Neural-network predictions for possibly hypothetical materials:

rhombohedral mercury cadmium telluride (HgCdTe2) [R-3m] by ML-r2SCAN -> bulk resistivity at room temperature 66 micro-ohm cm
orthorhombic LaIn4 intermetallic [Cmmm] by ML-r2SCAN -> bulk resistivity at room temperature 31 micro-ohm cm
RhPtGa2 [Fm-3m] by ML-PBEsol + spin-orbit coupling -> bulk resistivity at room temperature 27 micro-ohm cm
Ba8PtN2 [C2/m] by ML-r2SCAN -> bulk resistivity at room temperature 88 micro-ohm cm
hexagonal La16In9Ga4Pt3 intermetallic [P63/m] by ML-r2SCAN -> bulk resistivity at room temperature 270 micro-ohm cm
orthorhombic divanadium carbide (V2C) [Pbcn] by ML-r2SCAN -> bulk resistivity at room temperature 51 micro-ohm cm
Zn15Ga5Si4Pb4 [Cm] by ML-r2SCAN -> bulk resistivity at room temperature 38 micro-ohm cm
orthorhombic BaCaGa2 intermetallic [Pnma] by ML-r2SCAN -> bulk resistivity at room temperature 130 micro-ohm cm
triclinic dysprosium zirconium nitride (DyZr3N2) [P-1] by ML-r2SCAN -> bulk resistivity at room temperature 80 micro-ohm cm
RhGe [Cmcm] by ML-r2SCAN -> bulk resistivity at room temperature 28 micro-ohm cm
trigonal niobium rhodium phosphide (Nb5Rh4P4) [P3] by ML-r2SCAN -> bulk resistivity at room temperature 165 micro-ohm cm
PtAs [P63/mmc] by ML-PBEsol + spin-orbit coupling -> bulk resistivity at room temperature 25 micro-ohm cm